Neural-network predictions for possibly hypothetical materials (not simulated directly)

| formula | symmetry | functional | Drude plasma energy ħΩ_p [eV] |
|---|---|---|---|
| monoclinic Zn11FeCa | No. 12 | ML-r2SCAN meta-GGA | 3.41 |
| MnIn2CoNi4C2 | P63/mmc | ML-r2SCAN meta-GGA | 2.70 |
| tetragonal Co5ZnSc3B2 | No. 131 | ML-r2SCAN meta-GGA | 2.15 |
| orthorhombic In2CuPd5 | No. 55 | ML-r2SCAN meta-GGA | 4.43 |